Estimated by a model fitted to DFT

1. C2/m CuAl(001) on Pm-3m ScF3(110): ML-r2SCAN+rVV10 (remark: this method failed a lab check: work of separation) ideal work of separation 0.8 J/m2
2. tetragonal BaTiO3 (100) grown on Sr2SnS4 (010): ML-r2SCAN+rVV10 ideal work of separation 0.9 J/m2
3. B13C2 (01-15) grown on Ta2C (01-11): ML-r2SCAN+rVV10 ideal work of separation 3.9 J/m2
4. MoSi2 (110) grown on TaS2 (0001): ML-r2SCAN+rVV10 ideal work of separation 1.4 J/m2